Learned estimates of DFT results for known or invented materials (not simulated directly).

Calculations on cubic zirconium carbide (100) deposited on tetragonal barium tungstate (001) with ML-r2SCAN+rVV10 yield a shortest distance across of 2.30 Å.